{"compound": "U4Ni11Ga20", "space_group": "C2/m", "system": "(201) surface", "method": "ML-r²SCAN", "specific surface energy [J/m^2]": 1.49}
{"compound": "TlPt2S3", "space_group": "P-3m1", "system": "substitutional F impurity at the S site (F_S)", "method": "ML-DD-RSH-CAM", "remark": "further charges may be stable", "(+1/0) level relative to the valence band maximum [eV]": 0.63}
{"compound": "Mn3GaC2", "space_group": "P63/mmc", "system": "pair of C_Ga and Ga_C antisite defects, charge: 0", "method": "ML-r²SCAN", "energy cost of swapping two nearby atoms [eV]": 3.52}
{"compound": "NaCaSmF6", "space_group": "P3", "system": "(2-1-11) surface", "method": "ML-r²SCAN", "specific surface energy [J/m^2]": 0.71}